Estimated by a model fitted to DFT

[surrogate HSE06] 2H-WSe2, complex of a F_Se substitution and a F atom at an interstitial site (remark: shallow levels aren't counted): thermodynamic 0/-1 level above the valence band = 1.42 eV
[surrogate HSE06] 4H-SiC, defect pair of vanadium incorporated on the Si sublattice and F incorporated on the Si sublattice (remark: shallow levels aren't counted): transition level above valence band (-1/-2) = 2.52 eV
[ML-HSE06] ferroelectric orthorhombic HfO2, Mo-on-Hf substitution immediately neighbouring a single Co interstitial (remark: shallow levels aren't counted): energy of the -2/-3 transition above the valence band top = 5.09 eV
[surrogate HSE06] zinc-blende GaP, single Cl atom replacing P in the first coordination shell of As substituting for P (remark: shallow levels aren't counted): (+2/+1) level measured from the valence band maximum = 1.39 eV
[surrogate HSE06] rutile SnO2, complex of La in place of one Sn atom and Si in place of one Sn atom (remark: shallow levels aren't counted): +2/+1 ionization level above the VBM = 0.03 eV
[estimated HSE06] θ-Al2O3, Ge_Al-V_O complex (remark: shallow levels aren't counted): -1/-3 charge-state transition energy above the VBM = 6.47 eV
[surrogate HSE06] β-Ga2O3, P_Ga-Sr_Ga complex (remark: shallow levels aren't counted): energy of the +2/+1 transition above the valence band top = 0.39 eV
[estimated HSE06] Hf0.5Zr0.5O2 in hafnia's polar orthorhombic form, with Hf and Zr in alternate (001) planes, V_Hf-Li_i complex (remark: shallow levels aren't counted): thermodynamic charge transition level (-1/-3) from the valence band = 1.68 eV
[surrogate HSE06] ceria (CeO2), Ag on Ce's site next to Si on Ce's site (remark: shallow levels aren't counted): location of ε(+2/+1) above the valence band edge = 0.43 eV
[ML-HSE06] diamond cubic Si (space group Fd-3m), Zn-on-Si substitution and the Sb-on-Si substitution side by side (remark: shallow levels aren't counted): transition level above valence band (0/-1) = 0.29 eV
[ML-HSE06] sphalerite ZnSe, Lu_Zn-Re_Zn pair (remark: shallow levels aren't counted): ε(+1/0) above the valence band maximum = 1.99 eV
[surrogate HSE06] cubic Sc2O3 (space group Ia-3), Be_Sc substitutional defect with the Li interstitial as its nearest neighbour (remark: shallow levels aren't counted): +2/+1 thermodynamic level (from VBM) = 0.54 eV
[ML-predicted HSE06] cubic In2O3, first-neighbour pair formed by a single Ca atom replacing In and substitutional Zr on the In site (remark: shallow levels aren't counted): position of the +1/0 level above the VBM = 0.32 eV
[ML-HSE06] monoclinic ZrO2, first-neighbour pair formed by one B atom in place of a host Zr atom and W at a site normally held by Zr (remark: shallow levels aren't counted): location of ε(-1/-2) above the valence band edge = 4.88 eV
[ML-HSE06] diamond-cubic Ge (space group Fd-3m), Lu at a site normally held by Ge in the first coordination shell of the O_Ge substitutional defect (remark: shallow levels aren't counted): 0/-1 ionization level above the VBM = 0.48 eV
[ML-estimated HSE06] zinc-blende CdTe, Na on Cd's site next to W on Cd's site (remark: shallow levels aren't counted): +1/0 thermodynamic level (from VBM) = 0.93 eV
[ML-estimated HSE06] rhombohedral LaAlO3 (space group R-3c), Re on La's site next to a vacancy of La (remark: shallow levels aren't counted): ε(-3/-4) above the valence band maximum = 4.83 eV
[ML-estimated HSE06] zinc-blende InP, Ga_P substitutional defect in the first coordination shell of an extra O atom between lattice sites (remark: shallow levels aren't counted): +2/+1 thermodynamic level (from VBM) = 0.11 eV
[ML-predicted HSE06] wurtzite GaN, complex of an extra, interstitial Co atom and a Cu interstitial (remark: shallow levels aren't counted): +2/0 level, VBM-referenced = 2.57 eV
[ML-estimated HSE06] ZrSiO4 (space group I41/amd), complex of an extra N atom between lattice sites and substitutional Mn on the Zr site at nearest-neighbour separation (remark: shallow levels aren't counted): -1/-2 level, VBM-referenced = 3.73 eV
[ML-estimated HSE06] wurtzite AlN (space group P63mc), K on Al's site next to Zn on Al's site (remark: shallow levels aren't counted): location of ε(0/-1) above the valence band edge = 1.22 eV
[ML-predicted DFT-HSE06] beta-Si3N4 (space group P63/m), interstitial Mn next to interstitial vanadium (V, which isn't a vacancy) (remark: shallow levels aren't counted): trap level Et − Ev (−/0) = 4.74 eV
[ML-estimated HSE06] bulk 2H-WS2, nearest-neighbor pair of a Cr interstitial and a F_S substitution (remark: shallow levels aren't counted): ε(+1/0) above the valence band maximum = 1.23 eV
[ML-HSE06] α-quartz SiO2, Nb_Si-S_O pair (remark: shallow levels aren't counted): transition level above valence band (+3/+2) = 0.34 eV
[ML-estimated HSE06] cubic diamond (C), Be_C-N_i complex (remark: shallow levels aren't counted): 0/-1 charge-state transition energy above the VBM = 2.28 eV
[ML-estimated HSE06] zinc-blende GaAs (space group F-43m), Mn_i interstitial beside Y in place of one Ga atom (remark: shallow levels aren't counted): thermodynamic charge transition level (+2/+1) from the valence band = 0.33 eV